{"compound": "amorphous Si71Zn29 oxynitride with 77% N", "method": "ML-r2SCAN with HSE06's shift", "remark": "a learned potential made the glass; this method failed a lab check", "estimated Tauc gap [eV]": 3.95}